Q: What does ML-r²SCAN give for a neutral S vacancy in Sr2Mg2ZnO2S2 (I4/mmm) (S-rich)?
A: The unrelaxed formation energy is 4.77 eV.

Task: estimate the ML-r²SCAN result for a neutral oxygen-site vacancy (VO) in GeMoO5 (Pbcn) (O-rich).
Answer: unrelaxed formation energy 4.60 eV

Task: estimate the ML-r²SCAN result for a neutral barium-site vacancy (VBa) in Ba4YbMnHg3Bi3 (R3) (Ba-rich).
Answer: unrelaxed formation energy 3.16 eV

Task: estimate the ML-r²SCAN result for a neutral boron-site vacancy (VB) in Mn5ScIn2B2 (P4/mbm) (B-rich).
Answer: unrelaxed formation energy 1.38 eV

Task: estimate the ML-r²SCAN result for a neutral sulfur-site vacancy (VS) in TiAsS (Immm) (S-rich).
Answer: unrelaxed formation energy 3.09 eV

Q: What does ML-r²SCAN give for a neutral Pb vacancy in PbAg2O4 (I41/a) (Pb-rich)?
A: The unrelaxed formation energy is 8.0 eV.

Task: estimate the ML-r²SCAN result for a neutral sodium-site vacancy (VNa) in NaMg2Zn2 (I4/mmm) (Na-rich).
Answer: unrelaxed formation energy 1.15 eV

Q: What does ML-r²SCAN give for a neutral thorium-site vacancy (VTh) in ThTiCo4Ge4 (I-43d) (Th-rich)?
A: The unrelaxed formation energy is 4.36 eV.

Q: What does ML-r²SCAN give for a neutral Mg vacancy in MgZnSi2O6 (C2/c) (Mg-rich)?
A: The unrelaxed formation energy is 10.8 eV.

Q: What does ML-r²SCAN give for a neutral oxygen-site vacancy (v_O) in Sr3MgV2O9 (P63/mmc) (O-rich)?
A: The unrelaxed formation energy is 5.5 eV.

Q: What does ML-r²SCAN give for a neutral silver-site vacancy (VAg) in LaAg (Cmcm) (Ag-rich)?
A: The unrelaxed formation energy is 1.12 eV.

Task: estimate the ML-r²SCAN result for a neutral aluminum-site vacancy (VAl) in CrCoAl6 (P4/mmm) (Al-rich).
Answer: unrelaxed formation energy 1.15 eV

Task: estimate the ML-r²SCAN result for a neutral Ge vacancy in CoNi3Ge8 (Pm-3m) (Ge-rich).
Answer: unrelaxed formation energy 0.89 eV

Task: estimate the ML-r²SCAN result for a neutral silicon-site vacancy (VSi) in Cu4NiSi2S7 (P1) (Si-rich).
Answer: unrelaxed formation energy 4.24 eV

Task: estimate the ML-r²SCAN result for a neutral nickel-site vacancy (VNi) in Sr3NiCu4 (Immm) (Ni-rich).
Answer: unrelaxed formation energy 0.90 eV

Task: estimate the ML-r2SCAN+U result for a neutral oxygen-site vacancy (VO) in Ni2Co2O5 (Ima2) (O-rich).
Answer: unrelaxed formation energy 3.39 eV

Q: What does ML-r²SCAN give for a neutral rhodium-site vacancy (VRh) in Ti2NiRh (P4/mmm) (Rh-rich)?
A: The unrelaxed formation energy is 2.82 eV.

Q: What does ML-r²SCAN give for a neutral oxygen-site vacancy (VO) in La2MoO6 (P212121) (O-rich)?
A: The unrelaxed formation energy is 5.7 eV.

Q: What does ML-r²SCAN give for a neutral nickel-site vacancy (VNi) in LaNi5 (P6/mmm) (Ni-rich)?
A: The unrelaxed formation energy is 1.13 eV.

Task: estimate the ML-r²SCAN result for a neutral Ca vacancy in Ca5Sc2N6 (C2/m) (Ca-rich).
Answer: unrelaxed formation energy 6.1 eV

Q: What does ML-r²SCAN give for a neutral iron-site vacancy (VFe) in Ti4Fe2Si5 (Ibam) (Fe-rich)?
A: The unrelaxed formation energy is 1.73 eV.

Task: estimate the ML-r2SCAN+rVV10 result for a neutral sulfur-site vacancy (VS) in SrAgAsS3 (Pmn21) (S-rich).
Answer: unrelaxed formation energy 2.21 eV

Q: What does ML-r2SCAN+rVV10 give for a neutral zinc-site vacancy (VZn) in Ra2Zn2Bi2O (P63/mmc) (Zn-rich)?
A: The unrelaxed formation energy is 1.80 eV.

Task: estimate the ML-r²SCAN result for a neutral Rb vacancy in Rb3BiO3 (P213) (Rb-rich).
Answer: unrelaxed formation energy 3.75 eV